# Values estimated by a neural network for possibly hypothetical materials

Calculations on SrCa5Au6 [Cmmm] with ML-r²SCAN yield an electron-phonon resistivity at 300 K of 16.4 micro-ohm cm. With ML-r²SCAN, we obtain for a-(TiO2)0.554(La2O3)0.205(SiO2)0.241 (remark: a learned potential made the glass) a ΔE_f of -3.27 eV per atom. With ML-r²SCAN, we obtain for SnMn12 [I-4m2] a shear elastic modulus of 50 GPa. Calculations on In6Ti2O13 (10-1) [C2] with ML-r²SCAN yield a surface energy γ of 1.16 J/m2. With ML-r2SCAN with HSE06 band edges, we obtain for antisite Se on the F sublattice (SeF) in Cu8SnHg7Se8F8 [P21] (remark: further charges may be stable) an ε(0/-1) − E_v of 0.23 eV. With ML-r2SCAN+rVV10, we obtain for K3Bi2InTe6 [P-3m1] an estimated band gap of 0.89 eV. Calculations on a-(Bi2O3)0.82(Ta2O5)0.18 with ML-r2SCAN+rVV10 (remark: a learned potential made the glass) yield a Young's modulus of 49.9 GPa. With ML-r²SCAN, we obtain for IrGeTe [I-42m] (T = 300 K) a κ_L (isotopically pure) of 17.4 W m-1 K-1. Calculations on SrSi2O5 [C2/c] (T = 300 K) with ML-r²SCAN yield a κ_L (isotopically pure) of 5.2 W m-1 K-1. With ML-r²SCAN, we obtain for Rb2BeF4 [Pnma] a conduction-band effective mass of 0.53 m_e. With ML-r²SCAN, we obtain for a neutral C vacancy in V2Mo4Ga3C3 [C2/c] (C-rich) a formation energy E_f of 0.66 eV. Calculations on SrRh2P2 (001) [I4/mmm] with ML-PBEsol yield a work function φ of 1.67 eV. With an ML model of a dielectric-dependent hybrid + SOC, we obtain for the K0.5Ag0.5TaO3/Ba0.5Sr0.5ZrO3 interface, coherently strained to (001)-oriented SrZr0.25Hf0.75O3 (remark: this method failed a lab check) a conduction band offset of Ba0.5Sr0.5ZrO3 with respect to K0.5Ag0.5TaO3 of 1.49 eV. With an ML model of a dielectric-dependent hybrid + SOC, we obtain for Ba0.5Sr0.5Hf0.5Sn0.5O3/KNbO3 on PbZr0.5Hf0.5O3(001) (remark: this method failed a lab check) a conduction band offset of KNbO3 with respect to Ba0.5Sr0.5Hf0.5Sn0.5O3 of -3.24 eV. With ML-r²SCAN, we obtain for SmZr2Ti2Mn2Ni2 [Cm] a plasma frequency of 2.04 eV. Calculations on Ca at infinite dilution in C [P63/mmc] with ML-r2SCAN+rVV10 yield an impurity solution energy relative to its pure element of 6.82 eV. With ML-r²SCAN, we obtain for DyMoO4Br [P-1] a conduction-band effective mass of 1.76 m_e. With ML-r²SCAN, we obtain for BaCa3Ir (100) [Pm-3m] a work function φ of 2.53 eV. With ML-r²SCAN, we obtain for Zn on CdTe(001) an interfacial energy γ of 0.46 J/m2. With ML-r²SCAN, we obtain for amorphous Ga53Si47 oxide (remark: a learned potential made the glass) an ε_s of 6.87. Calculations on the β-Al1.25In0.25Ga0.5O3/β-Al0.75In0.25GaO3 interface, coherently strained to (001)-oriented β-Al0.25Ga1.75O3 with an ML model of a dielectric-dependent hybrid + SOC (remark: this method failed a lab check) yield a conduction band offset of β-Al0.75In0.25GaO3 with respect to β-Al1.25In0.25Ga0.5O3 of -0.23 eV. With ML-r2SCAN+D3, we obtain for a-Rh34As25S41 (at.%) (remark: a learned potential made the glass) a ΔE_f of -0.91 eV per atom. With ML-r²SCAN, we obtain for MgHf2C [R-3m] a bulk modulus B_0 of 100 GPa. Calculations on BaZrSnAt3 [I4/mcm] with ML-r2SCAN+rVV10 yield a shear elastic modulus of 12.2 GPa. Calculations on the (0001) surface of Cu5AlS4 [R3m] with ML-r²SCAN yield an IP of 4.70 eV. With ML-r2SCAN+rVV10, we obtain for Na2H3IO6 (21-34) [R3] an IP of 6.27 eV. Calculations on TaB2(10-12) [P6/mmm] on PrAlO3(01-12) [R-3c] with ML-r2SCAN+rVV10 with HSE06 band edges (remark: this method failed a lab check; 4f levels left out) yield a Schottky barrier Φ_n of 2.24 eV. With ML-r²SCAN, we obtain for Sr2YV4P3 [P-4m2] a shear elastic modulus of 39.7 GPa. Calculations on IrTc/a-Al2O3, with 4.5 O/nm² at the interface with ML-r²SCAN (remark: a learned potential made the glass) yield a W_sep (unrelaxed) of 1.90 J/m2. With ML-r2SCAN+U, we obtain for FeAlGe2O7 [P-1] (at 300 K) a κ_L (isotopically pure) of 13.1 W m-1 K-1. Calculations on BaAgSb(0001) [P63/mmc] on Rh(111) [Fm-3m] with ML-r2SCAN+rVV10 (remark: this method failed a lab check) yield an interfacial work of separation of 1.24 J/m2. Calculations on the ZnCdTe (Zn fraction 0.0625)/CdTe interface, coherently strained to (001)-oriented CdTe with ML-HSE06 + SOC (remark: this method failed a lab check) yield a valence band offset of Zn0.0625Cd0.9375Te with respect to CdTe of 0.01 eV.